Predictions of a model fitted to DFT for real and hypothetical materials (not calculations):

ML-r²SCAN predicts that Y2PdPt3In4 in P-4m2, tetragonal has an interband contribution to ε_2 at 3 eV of 9.
ML-r²SCAN gives Ba4Ge3O10 in P321, trigonal an E_form (SOC) of -2.6 eV/atom.
ML-r2SCAN with HSE06's shift predicts that amorphous Zn38Ga24Si21Sb17 oxide (remark: a learned potential made the glass; this method failed a lab check) has a real part of the refractive index at 633 nm of 1.85.
ML-r²SCAN predicts that Ca2Bi2O5 in P2_1/c, monoclinic has a DOS effective mass m*_DOS (holes) of 2.0 m₀.